Compound; Space group; Functional; Result
Be11 V1 Zr1; C2/m; ML-r²SCAN; magnetization M 0.00 μB/atom
P6/mmm YSi2 (11-20) on P6_3/mmc MoSe2 (0001); -; ML-r²SCAN+rVV10; interfacial dipole shift -0.4 eV
Bi4 Mg1 S8; P-1; ML-r²SCAN; index of refraction (n) 3.2
Ag1 Cr1 Ge4 S9; P2_1; ML-r²SCAN; magnon energy bandwidth 11 meV